# Learned estimates of DFT results for materials that may not exist (not calculations)

We ran ML-r²SCAN with HSE06 band edges on a substitutional chlorine impurity at the oxygen site in NbLi3O4 [P2/c] (remark: further charges may be stable) and found that its trap level Et − Ev (+1/0) is 4.26 eV.